{"formula": "CsSmSe2", "sg": "R-3m", "xc": "ML-r²SCAN+rVV10 shifted to the HSE06 gap", "birefringence at 589 nm": 0.128}
{"formula": "monoclinic strontium cadmium oxide SrCd3O4", "sg": "Cm", "xc": "ML-r²SCAN shifted to the HSE06 gap", "birefringence at 589 nm": 0.098}